These calculated values have been blurred a little, so none is exact.

Note that the approximate HSE06 transition level (-1/+3) below E_c for Ga on Sn's site next to N on O's site in rutile SnO2 (P42/mnm) (remark: Ga_Sn–N_O(+3) has rearranged away from the named sites) is about 1.25 eV.
For a system consisting of the F(O)–Mg(Hf) complex in ordered Hf0.5Zr0.5O2 (Pc, ordered mixed crystal) (remark: the host may rearrange around F_O–Mg_Hf(+1)), the approximate HSE06 transition level (-1/+1) below E_c is 4.5 eV.
Here the donor level (0/+1) below E_c for a v(O) center in cubic yttrium sesquioxide (Ia-3) is given by approximate HSE06 as 1.76 eV.
Here the acceptor level (-1/0) below E_c for the Be(C)–O(C) complex in carbon (C) (Fd-3m) is given by approximate HSE06 as 2.94 eV.
Note on a La(Ca) center in fluorite calcium difluoride (remark: the host may rearrange around La_Ca(-1); the host may rearrange around La_Ca(-2); some electrons of La_Ca(-2) may be the host's own; a lower state of La_Ca(-2) may be missing): double acceptor level (-2/-1) below E_c with approximate HSE06 is about 0.25 eV.
Method: approximate HSE06; property: donor level (0/+1) below E_c; structure: the Sr(La)–v(La) complex in hexagonal lanthanum sesquioxide (remark: Sr_La–v_La(+1) can rearrange into a lower defect; the host may rearrange around Sr_La–v_La(+1); a lower state of Sr_La–v_La(+1) may be missing; the host may rearrange around Sr_La–v_La(0)); value: about 4.8 eV.
If you need the donor level (0/+1) below E_c for As on Si's site next to Se on Si's site in diamond cubic Si (Fd-3m), approximate HSE06 gives 0.40 eV.
In approximate HSE06, the transition level (-3/-1) below E_c associated with the La(Zr)–Sr(Hf) complex in ordered Hf0.5Zr0.5O2 (Pc, ordered mixed crystal) is about 4.3 eV.
For reference, the approximate HSE06 transition level (-2/0) below E_c for the C(N)–P(Si) complex in beta-trisilicon tetranitride is about 1.34 eV.
The approximate PBE0 data give the double acceptor level (-2/-1) below E_c for the Ag(Zn)–N(O) complex in zincite (zinc monoxide) (remark: at or just beyond a band edge in HSE06) as -0.1 eV.
Turning to interstitial H in Cu2O (Pn-3m) (remark: the host may rearrange around H_i(-1)), the approximate HSE06 acceptor level (-1/0) below E_c amounts to 0.77 eV.
Density functional theory with approximate HSE06 puts the transition level (0/+2) below E_c for the Y(Sn)–H(i) complex in alpha-tin(II) oxide (P4/nmm) (remark: at or just beyond a band edge in HSE06) at about 1.0 eV.
Approximate HSE06 puts the transition level (-2/0) below E_c for a C(Si) center in beta-trisilicon tetranitride (P6_3/m) at about 1.6 eV.
For the B(Ge)–v(Si) complex in zinc-blende Si0.5Ge0.5 (F-43m, ordered mixed crystal) (remark: at or just beyond a band edge in HSE06), the triple acceptor level (-3/-2) below E_c expected from approximate HSE06 is 0.1 eV.
We consider the Al(Si)–Si(N) complex in beta-trisilicon tetranitride (remark: Al_Si–Si_N(+4) may not be converged), for which the approximate HSE06 transition level (+2/+4) below E_c is 5.59 eV.
System: the Ga(Mg)–N(O) complex in rock-salt magnesium monoxide; functional: approximate HSE06; transition level (-2/0) below E_c: -0.29 eV.
Note on the Zr(Al)–H(i) complex in corundum (aluminum(III) oxide): acceptor level (-1/0) below E_c with approximate HSE06 is about 0.91 eV.
